Machine-learning estimates, not calculations

formula	space group	system	theory	remark	result
4H-SiC	P63mc	Al on Si's site next to Sn on C's site	ML-predicted HSE	shallow levels aren't counted	transition level above valence band (+2/+1) 0.06 eV
rutile GeO2	P42/mnm	Ba on Ge's site next to Sc on Ge's site	ML-HSE	-	binding energy (positive if they attract) (Ba_Ge(+1) + Sc_Ge(-1) → Ba_Ge–Sc_Ge(0)) 0.95 eV
BN	F-43m	O on N's site next to Sr on B's site	ML-estimated HSE	-	binding energy (positive if they attract) (between neutral defects) 6.44 eV
monoclinic ZrO2	P2_1/c, No. 14	pair made of the O self-interstitial and Na at an interstitial site	ML-HSE	shallow levels aren't counted	transition level above valence band (+2/+1) 0.72 eV
α-GaN	-	pair made of an Y-on-Ga substitution and a Cd-on-Ga substitution	surrogate HSE	-	binding energy (positive if they attract) (Fermi level at the valence band's top) 0.05 eV
α-quartz SiO2	-	pair made of a Sr-on-Si substitution and an As-on-O substitution	ML-estimated HSE	shallow levels aren't counted	transition level below conduction band (-2/-3) 1.67 eV
baddeleyite-type HfO2	-	pair made of K at an interstitial site and a Lu-on-Hf substitution	estimated HSE	-	binding energy (positive if they attract) (Lu_Hf(-1) + K_i(+1) → Lu_Hf–K_i(0)) 0.35 eV
wurtzite AlN	P6_3mc, No. 186	pair made of a Sc-on-Al substitution and a Ca-on-Al substitution	ML-HSE	-	binding energy (positive if they attract) (Fermi level at the valence band's top) 0.06 eV
zinc-blende AlAs	F-43m	N on As's site next to Ni on Al's site	ML-estimated HSE	-	binding energy (positive if they attract) (Fermi level at the conduction band's bottom) 0.21 eV